Machine-learning estimates, not calculations

compound & space group & system & theory & remark & result \\
\hline
zinc-blende ZnSe & F-43m & Ca on Zn's site next to interstitial Co & ML-predicted HSE & shallow levels aren't counted & double donor level (2+/+) above E$_v$ 0.4 eV \\
anatase (O$_2$Ti) & - & selenium-for-oxygen substitution paired with a rhenium-for-titanium substitution & estimated HSE & - & binding energy E$_b$ for E$_F$ at the CBM (positive if bound) 0.23 eV \\